{"formula": "Mg34V2B8PC15", "sg": "Cm", "xc": "ML-r2SCAN", "shear modulus [GPa]": 46.3}
{"formula": "Ge/Si0.625Ge0.25Sn0.125 on Si(001)", "xc": "ML-HSE06 with spin–orbit coupling", "remark": "this method failed a lab check", "electron barrier from the first layer into the second [eV]": -0.34}